ML-DFT-r2SCAN gives a dilute Cu solute in Ni [Fm-3m] an E_sol relative to the pure solute element of 0.2 eV. ML-DFT-HSE06 predicts that interstitial Ca in Ca2YRuO6 [P21/c] (remark: further charges may be stable) has an acceptor level (-/0) above E_v of 2.4 eV. ML-r2SCAN+rVV10 gives hexagonal Lu3NiRhIn4 [P-6] a modulus of rigidity (G) of 48 GPa. ML-r2SCAN+rVV10 gives the NiSi2(111)/MoTe2 monolayer junction a work per unit area to rigidly separate the interface of 0.4 J m-2. ML-DFT-PBEsol predicts that Y3Zn4Mo3N2 [C2/m] has a resistivity ρ at 300 K of 94 μΩ cm. ML-DFT-HSE06 predicts that NiSnO3 [R3c] has an estimated bandgap energy of 3.0 eV. ML-DFT-r2SCAN gives monoclinic Li4Tm10Sn2Ge2S27 [Cm] a bulk modulus B of 54 GPa. ML-DFT-r2SCAN gives orthorhombic PdNiS2 [Pmmm] (remark: without LO-TO splitting) an ω_max(Γ) of 419 1/cm. ML-DFT-r2SCAN predicts that cubic TlNiSn [F-43m] has a bulk modulus B of 80 GPa. ML-r2SCAN+rVV10 with HSE06 band edges gives a film of MoP(10-10) on tetragonal PbTiO3(100), fit 2 (remark: this method failed a lab check) an n-type SBH of 1.0 eV. ML-DFT-r2SCAN gives the (150) surface of Li4Zn3Si2O8(O2) [C2221] a surface energy γ of 0.9 J m-2. ML-r2SCAN+rVV10 predicts that amorphous Si25Se55S20 (remark: a learned potential made the glass) has a per-atom formation energy of -0.3 eV/atom. an ML model of a dielectric-dependent hybrid with spin–orbit coupling gives a CaHfO3/NaTaO3 heterostructure, (001) orientation, at the in-plane lattice constant of LaAlO3 (remark: this method failed a lab check) a ΔE_v (first layer relative to the second layer) of 0.2 eV. ML-r2SCAN with HSE06 band edges predicts that Y2C on AlGaAs2(110) (remark: this method failed a lab check) has an n-type SBH of 0.6 eV. ML-r2SCAN+rVV10 gives P63/m Sr3GaN3(0001) on Cmcm ScSi(010), fit 3 (remark: this method failed a lab check) a work of separation of 1.7 J m-2. ML-r2SCAN+rVV10 gives the rhombohedral Sr3Mg6Hg2O13 (10-14) surface [R32] a valence band maximum below the vacuum level of 4.6 eV. ML-DFT-r2SCAN predicts that a neutral N vacancy in RbB3CN2 [Cmcm] (N-rich) has an E_form of 7.0 eV. ML-r2SCAN+rVV10 gives trigonal Rb2SnAs2O6 [P-3m1] a formation energy from the elements of -1.7 eV/atom. ML-HSE06 with spin–orbit coupling gives In0.0625Al0.9375N/In0.0625Ga0.9375N on HgO(0001) (remark: this method failed a lab check) a ΔE_v (first layer relative to the second layer) of -0.4 eV. ML-DFT-r2SCAN predicts that Ta3Zr/a-ZrO2, with 2 interfacial O atoms per nm² (remark: a learned potential made the glass) has an unrelaxed W_ad of 3.8 J m-2. ML-r2SCAN+rVV10 gives Ni(111) on Mo2N(100) (anti-anatase structure) (remark: this method failed a lab check) a work of separation of 3.9 J m-2. ML-DFT-r2SCAN predicts that crystalline MoOs/a-ZrO2 (remark: a learned potential made the glass) has an unrelaxed W_ad of 2.9 J m-2. ML-DFT-r2SCAN gives the Ta impurity in Ni at T = 800 K a GB segregation free energy of -0.5 eV. ML-r2SCAN+rVV10 predicts that amorphous Si95Sr5 oxynitride with 12% N (remark: a learned potential made the glass) has a Young's modulus E of 83 GPa. ML-DFT-r2SCAN predicts that the (101) surface of Pd8Si [Cmmm] has a surface energy γ of 1.5 J m-2. ML-r2SCAN+rVV10 gives amorphous Al2O3–K2O–SiO2–SrO (51.3 mol% Al2O3, 16.8 mol% K2O, 26.9 mol% SiO2, 5 mol% SrO) (remark: a learned potential made the glass) a per-atom formation energy of -3.1 eV/atom. ML-DFT-r2SCAN gives the cubic Mn3SnN (100) surface [Pm-3m] a surface energy γ of 0.9 J m-2. ML-DFT-r2SCAN gives amorphous Si0.48La0.45Sc0.07O1.22N0.34 (remark: a learned potential made the glass) a ΔE_form of -2.9 eV/atom. ML-DFT-r2SCAN gives tetragonal Zn6Fe6CuSn3 [P4/mmm] a formation energy from the elements of 0.1 eV/atom. ML-DFT-r2SCAN predicts that the orthorhombic RbMgP (100) surface [Pnma] (from the bulk band edges) has a valence band maximum below the vacuum level of 1.7 eV. ML-r2SCAN+rVV10 with HSE06 band edges predicts that a film of WSi2(110) on MoO3(100) (remark: this method failed a lab check) has an n-type SBH of 0.3 eV.